Estimates, from a fitted model

# ML-estimated band gap [electron volts]; ML-estimated Young modulus [GPa]; ML-estimated bulk modulus [GPa]; ML-estimated Debye temperature [K]; ML-estimated total thermal conductivity [W/(m K)]
LaIn2O4Cl, 3.4, 110, 94, 330, 3.18
Nb2AgAsS10, 1.7, 39, 27.2, 240, 1.35
Sc0.28Al0.72N, 4.9, 250, 169, 780, 10.9
Immm Na2Pd3S4, 1.3, 47, 52, 240, 2.85
CsBi(SO<sub>4</sub>)<sub>2</sub>, 4.1, 46, 30.3, 260, 1.21
Hf<sub>2</sub>Ag<sub>8</sub>SnS<sub>10</sub>, 1.6, 41, 50, 190, 0.355
K2Ge3(BiO5)2, 3.4, 73, 49.9, 310, 1.45
Co(SbF<sub>6</sub>)<sub>2</sub>, 4.1, 39, 23.8, 260, 2.02
Eu<sub>2</sub>S<sub>3</sub>, 1.7, 80, 81, 260, 1.92
CoP1.8As0.2O6, 3.9, 110, 72, 510, 3.55
Pnma CsSc(SeS<sub>3</sub>)<sub>2</sub>, 2.0, 25, 17.7, 190, 0.83
EuNbBiSe2O9, 2.8, 100, 65, 320, 1.39
AgPS<sub>2</sub>, 2.5, 35, 30.7, 200, 0.72
K3Zr5.52B0.48BeCl15, 1.6, 35, 25.5, 230, 1.18
Mn<sub>0.95</sub>Zn<sub>0.05</sub>S<sub>2</sub>O<sub>6</sub>, 4.9, 44, 32.7, 330, 2.74
Bi<sub>0.15</sub>Te<sub>0.85</sub>, 0.12, 38, 26.6, 140, 6.4
K<sub>4</sub>Ti<sub>2</sub>As<sub>2</sub>O<sub>11</sub>, 3.7, 90, 59, 430, 2.23
Bi<sub>2</sub>Ge<sub>0.47</sub>Si<sub>0.53</sub>O<sub>5</sub>, 3.5, 100, 81, 310, 1.33
Sb<sub>0.08</sub>As<sub>1.92</sub>Te<sub>3</sub>, 0.66, 49, 34.0, 180, 1.02
ordered Ga<sub>0.25</sub>Al<sub>0.75</sub>Sb, 1.3, 76, 56, 290, 16.1
Ta<sub>0.04</sub>Nb<sub>2.96</sub>Cl<sub>8</sub>, 1.0, 44, 28.6, 240, 2.18
EuCu<sub>2</sub>SiSe<sub>4</sub>, 2.2, 60, 54, 220, 1.13
EuSe<sub>0.06</sub>S<sub>0.94</sub>, 1.7, 90, 59, 270, 2.86
RbNb<sub>4</sub>Br<sub>11</sub>, 0.69, 32, 22.4, 160, 1.31
CeEuSbS<sub>2</sub>I<sub>4</sub>, 1.7, 28, 22.1, 140, 0.469
Na2HfTeO6, 3.6, 210, 140, 530, 3.46
BaAg<sub>2</sub>PbS<sub>4</sub>, 1.6, 41, 36.9, 180, 0.55
ordered Si<sub>0.5</sub>Ge<sub>0.5</sub>AgS<sub>2</sub>, 2.6, 53, 58, 250, 0.489
Zn<sub>0.8</sub>Cd<sub>0.2</sub>SnSb<sub>2</sub>, 0.31, 59, 52, 230, 2.18
C2/m Cr<sub>0.92</sub>Fe<sub>0.08</sub>Cl<sub>3</sub>, 2.1, 36, 20.9, 250, 1.98
P2<sub>1</sub>/c BaPO, 1.7, 69, 49.8, 260, 2.00
Fm-3m LiBr<sub>0.75</sub>Cl<sub>0.25</sub>, 7.5, 42, 28.2, 280, 1.43